Output of a DFT surrogate for real and hypothetical materials (not simulated directly)

monolayer ZrSe2 on VTe2 by ML-r²SCAN+rVV10 → unrelaxed interfacial cleavage energy 0.3 J/m2
ZrNCl monolayer/NiTe$_2$ by ML-r²SCAN+rVV10 → unrelaxed interfacial cleavage energy 0.2 J/m2
SnS$_2$ monolayer/Cu$_3$Au(111) by ML-r²SCAN+rVV10 → unrelaxed interfacial cleavage energy 1.3 J/m2
MoSe$_2$ monolayer/AuIn$_2$(111) by ML-r²SCAN+rVV10 → unrelaxed interfacial cleavage energy 0.4 J/m2
ZrSe$_2$ monolayer/CuZn(110) by ML-r²SCAN+rVV10 → unrelaxed interfacial cleavage energy 0.7 J/m2
GaS monolayer/MoSi$_2$(110) by ML-r²SCAN+rVV10 → unrelaxed interfacial cleavage energy 0.6 J/m2
monolayer MoSi2N4 on Os(10-10) by ML-r²SCAN+rVV10 → unrelaxed interfacial cleavage energy 0.5 J/m2
phosphorene monolayer/RhTe$_2$ by ML-r²SCAN+rVV10 → unrelaxed interfacial cleavage energy 0.3 J/m2
monolayer PbI2 on In(001) by ML-r²SCAN+rVV10 → unrelaxed interfacial cleavage energy 0.2 J/m2
GeS monolayer/Zn(0001) by ML-r²SCAN+rVV10 → unrelaxed interfacial cleavage energy 0.5 J/m2
SnS monolayer/VS$_2$ by ML-r²SCAN+rVV10 → unrelaxed interfacial cleavage energy 0.4 J/m2
GaSe monolayer/Pd(111) by ML-r²SCAN+rVV10 → unrelaxed interfacial cleavage energy 1.1 J/m2
MoS$_2$ monolayer/VS$_2$ by ML-r²SCAN+rVV10 → unrelaxed interfacial cleavage energy 0.3 J/m2
α-In$_2$Se$_3$ monolayer (tetrahedral In down)/Fe(110) by ML-r²SCAN+rVV10 → unrelaxed interfacial cleavage energy 3.8 J/m2
WSe$_2$ monolayer/Ag(111) by ML-r²SCAN+rVV10 → unrelaxed interfacial cleavage energy 0.6 J/m2
WS$_2$ monolayer/Ru(0001) by ML-r²SCAN+rVV10 → unrelaxed interfacial cleavage energy 1.5 J/m2
ZrNCl monolayer/Ti$_2$CCl$_2$ by ML-r²SCAN+rVV10 → unrelaxed interfacial cleavage energy 0.2 J/m2
SnSe monolayer/PtTe$_2$ by ML-r²SCAN+rVV10 → unrelaxed interfacial cleavage energy 0.4 J/m2
WSSe monolayer (S side down)/Al(110) by ML-r²SCAN+rVV10 → unrelaxed interfacial cleavage energy 0.6 J/m2
monolayer Bi2Te3 on Ir(100) by ML-r²SCAN+rVV10 → unrelaxed interfacial cleavage energy 2.9 J/m2
ZrSe$_2$ monolayer/TaC(100) by ML-r²SCAN+rVV10 → unrelaxed interfacial cleavage energy 1.0 J/m2
WSSe monolayer (S side down)/Au(110) by ML-r²SCAN+rVV10 → unrelaxed interfacial cleavage energy 0.8 J/m2
monolayer SnS2 on Os(0001) by ML-r²SCAN+rVV10 → unrelaxed interfacial cleavage energy 5.9 J/m2
SnS$_2$ monolayer/ZrN(100) by ML-r²SCAN+rVV10 → unrelaxed interfacial cleavage energy 3.0 J/m2
GeSe monolayer/Zn(0001) by ML-r²SCAN+rVV10 → unrelaxed interfacial cleavage energy 0.6 J/m2
MoSSe monolayer (Se side down)/TiSe$_2$ by ML-r²SCAN+rVV10 → unrelaxed interfacial cleavage energy 0.3 J/m2
HfS$_2$ monolayer/NbSe$_2$ by ML-r²SCAN+rVV10 → unrelaxed interfacial cleavage energy 0.3 J/m2
GeS monolayer/Ti(11-20) by ML-r²SCAN+rVV10 → unrelaxed interfacial cleavage energy 6.4 J/m2
monolayer SnS2 on Au(110) by ML-r²SCAN+rVV10 → unrelaxed interfacial cleavage energy 0.8 J/m2
monolayer GeSe on Cu(100) by ML-r²SCAN+rVV10 → unrelaxed interfacial cleavage energy 1.3 J/m2
HfSe$_2$ monolayer/Y(10-10) by ML-r²SCAN+rVV10 → unrelaxed interfacial cleavage energy 2.1 J/m2
GaSe monolayer/TiN(100) by ML-r²SCAN+rVV10 → unrelaxed interfacial cleavage energy 0.6 J/m2